formula & space group & system & functional & result \\
\hline
MgFeCuAl$_5$ & Imm2 & - & ML-r²SCAN & 11 component of the elastic stiffness tensor in Voigt notation 161 GPa \\
Mn$_8$Ga$_6$SiGe & Pc & - & ML-r²SCAN & volume-normalised absorption cross-section of a small spherical particle in water over 700–1350 nm 5.03 μm²/μm³ \\
Ba$_2$SnO$_2$S$_2$ & P1 & calculated at 300 K & ML-r²SCAN & upper cut-off frequency enclosing 90% of the integrated spectral thermal conductivity κ(ω) 96 cm-1 \\
FeBi2SbO6 & R3 & - & ML-r²SCAN & CB1–CB2 separation 0.17 eV \\
CaLaCo$_4$Ge$_4$ & P4/mmm & - & ML-r²SCAN & Im ε$_{inter}$ at ħω = 1.5 eV 16.0 \\
TlYTe$_2$ & R-3m & - & ML-r2SCAN+rVV10 shifted to the HSE06 gap & direct absorption edge (α = 1 μm⁻¹) 2.50 eV \\
C15 ZrW$_2$(100)/cubic ScSb(100) & - & - & ML-r2SCAN+rVV10 & minimum distance across the interface d$_{min}$ 2.72 angstrom \\
Li$_8$La$_2$Sn$_2$S$_{11}$ & P2$_1$/c & - & ML-HSE06 & birefringence 0.046 \\
Y2CrAlC & P4/mmm & - & ML-r²SCAN & average interband ε₂ between 800 and 2500 nm 18.2 \\
Co$_2$NiGa$_4$ & I4/mmm & - & ML-r²SCAN & lowest free-carrier plasma energy 4.10 eV \\
cubic V$_3$Ge(111)/orthorhombic Ge$_2$ON$_2$(010) & - & - & ML-r2SCAN+rVV10 & dipole-induced potential shift at the interface -1.09 eV \\
Cu$_4$SiB$_2$ & P-6m2 & - & ML-r²SCAN & volume 10.6 Å^3/atom \\